Machine-learning estimates, not calculations

Crystal  Method  Remark  W_sep [J m-2]
Ca (100) (Fm3̄m) on top of NbPd₃ (112) (I4/mmm)  estimated r2SCAN+rVV10  -  2.28
SrNbO₃ (010) (Pnma) on top of La₂Si₂O₇ (001) (P2₁/c)  estimated r2SCAN+rVV10  this method failed a lab check: work of separation  1.41
Si-terminated A15-type Mo₃Si (110) covered by Be (0001)  estimated r2SCAN+rVV10  this method has passed no lab check, and failed one on pairs that react  2.78
tungsten carbide-type MoC (101̄0) covered by Ag (001)  estimated r2SCAN+rVV10  this method has passed no lab check, and failed one on pairs that react  2.56
NiAl (110) (Pm3̄m) on top of TaGe₂ (101̄1) (P6₂22)  estimated r2SCAN+rVV10  -  2.56
Tm (101̄1) (P6₃/mmc) on top of Ta₂C (0001) (P3̄m1)  estimated r2SCAN+rVV10  -  3.48
Co₂B (110) (I4/mcm) on top of YSi₂ (101̄0) (P6/mmm)  estimated r2SCAN+rVV10  -  4.46
ZrW₂ (110) (Fd3̄m) on top of Ca₂Ta₂O₇ (110) (Fd3̄m)  estimated r2SCAN+rVV10  this method failed a lab check: work of separation  1.84
Be(0001) on Sr-ended SrHfO3(010) (orthorhombic perovskite structure)  estimated r2SCAN+rVV10  this method failed a lab check: a work of adhesion's change between two substrates  1.01
Fd-3m Si(111) on R-3m MgAl2Se4(0001)  estimated r2SCAN+rVV10  -  0.43
Pd₇Se₄ (110) (P2₁2₁2) on top of MoS₂ (0001) (R3m)  estimated r2SCAN+rVV10  this method failed a lab check: work of separation  0.71
YCo₅ (112̄1) (P6/mmm) on top of TiRe (100) (Pm3̄m)  estimated r2SCAN+rVV10  -  4.7
MnSb (101̄1) (P6₃/mmc) on top of La₂O₃ (0001) (P3̄m1)  estimated r2SCAN+rVV10  this method failed a lab check: work of separation  1.18
PrMg₂ (100) (Fd3̄m) on top of MgO (100) (Fm3̄m)  estimated r2SCAN+rVV10  this method failed a lab check: work of separation  0.88
Sr(001) on GaPO4(01−12) (berlinite structure)  estimated r2SCAN+rVV10  this method failed a lab check: a work of adhesion's change between two substrates  2.19
HfW₂ (100) (Fd3̄m) on top of WB₂ (0001) (P6₃/mmc)  estimated r2SCAN+rVV10  -  5.48
Sr₃BiN (100) (Pm3̄m) on top of NdAlO₃ (011̄2) (R3̄c)  estimated r2SCAN+rVV10  -  2.03
Fm-3m Yb(111) on P63/mmc CuScO2(10-10)  estimated r2SCAN+rVV10  this method failed a lab check: work of separation  1.32
PtGe (001) (Pnma) on top of Ni (110) (Fm3̄m)  estimated r2SCAN+rVV10  -  3.38
K (110) (Im3̄m) on top of BaAgSb (101̄0) (P6₃/mmc)  estimated r2SCAN+rVV10  this method failed a lab check: work of separation  0.37
MoS₂ (0001) (R3m) on top of TlInS₂ (0001) (P6₃/mmc)  estimated r2SCAN+rVV10  -  0.25
Ni₃P (110) (I4̄) on top of NbO (100) (Pm3̄m)  estimated r2SCAN+rVV10  -  3.72
Pnma PtGe(001) on Pnma SrNbO3(010)  estimated r2SCAN+rVV10  -  1.66
B-terminated aluminium diboride-type TaB₂ (0001) covered by CuAu (101)  estimated r2SCAN+rVV10  this method has passed no lab check, and failed one on pairs that react  2.5